Estimated by a model fitted to DFT

Within ML-r²SCAN+rVV10, trigonal SiO2 (10-11) with a ZnWO4 (010) overlayer is found to have an interface separation energy of 1.64 J/m2.
Sr2SnS4 (100) with a TbN (100) overlayer was studied in ML-r²SCAN+rVV10, where its interface separation energy equals 0.68 J/m2.
Within ML-r²SCAN+rVV10, Zr (0001) with a Ni (111) overlayer is found to have an interface separation energy of 4.78 J/m2.
Within ML-r²SCAN+rVV10, Pm-3m ErMg(111) on P63/mmc SrAgP(0001) (remark: this method failed a lab check: work of separation) is found to have an interface separation energy of 2.19 J/m2.
Sb(0001) on TiN(001) (rock salt structure) was studied in ML-r²SCAN+rVV10 (remark: this method has passed no lab check, and failed one on pairs that react), where its work of interfacial separation per unit area equals 0.71 J/m2.
HfGeO4 (112) with a Ho (0001) overlayer was studied in ML-r²SCAN+rVV10 (remark: this method failed a lab check: work of separation), where its interface separation energy equals 3.29 J/m2.
Within ML-r²SCAN+rVV10, NiSb (10-11) with an Y2C (0001) overlayer is found to have an interface separation energy of 2.71 J/m2.
Within ML-r²SCAN+rVV10, FeCo (110) with a LaMg2 (100) overlayer is found to have an interface separation energy of 2.77 J/m2.